Surrogate-model predictions

rock-salt MgO, substitutional Cl on the O sublattice beside As replacing a Mg atom by ML-predicted HSE06 => complex binding energy, As_Mg(-1) + Cl_O(+1) + e⁻ → As_Mg–Cl_O(-1) 1.66 eV
zinc-blende GaAs, complex of arsenic at a gallium site and molybdenum at a gallium site by ML-estimated HSE06 => neutral complex dissociation energy 0.34 eV
La2O3 (P-3m1), Sc in interstitial configuration carrying total charge +3, hexagonal by estimated r2SCAN => migration barrier 1.53 eV
2H-WS2, complex of Al on the W sublattice and one F atom in an interstitial position at nearest-neighbour separation by ML-HSE06 (remark: shallow levels aren't counted) => -2/-3 thermodynamic level (from VBM) 1.08 eV
ZnO (P63mc), sulfur migration by the interstitial mechanism, wurtzite, charge -2 by estimated r2SCAN => kinetic barrier to long-range diffusion 0.78 eV
monoclinic HfO2 (P21/c), Mg_Hf-O_i complex by ML-predicted HSE06 => binding energy (positive if they attract) (Mg_Hf(-2) + O_i(-2) → Mg_Hf–O_i(-4)) -0.52 eV
zinc-blende ZnTe, Cu on Zn moving with a neighbouring V_Zn carrying total charge -2 by ML-predicted r2SCAN => diffusion barrier 1.27 eV
TiO2, Ta atom at an interstitial site in charge state +3, anatase by ML-predicted r2SCAN => migration enthalpy 1.84 eV